Surrogate-model predictions

ML-r2SCAN+rVV10 predicts that RuAl(100) [Pm-3m]/V3B4(112) [Immm] has a W_sep of 5.54 J m⁻². ML-r2SCAN+rVV10 predicts that the interface between Sr(111) and Ta-terminated ε-TaN-type TaN(0001) (remark: this method has passed no lab check, and failed one on pairs that react) has a W_sep of 2.7 J m⁻². ML-r2SCAN+rVV10 gives Nb3S4(11-20) [P6_3/m]/InSe(0001) [P6_3/mmc] (remark: this method failed a lab check: work of separation) a W_sep of 0.23 J m⁻². ML-r2SCAN+rVV10 gives LiH(100) [Fm-3m]/BiOBr(001) [P4/nmm] a W_sep of 0.35 J m⁻².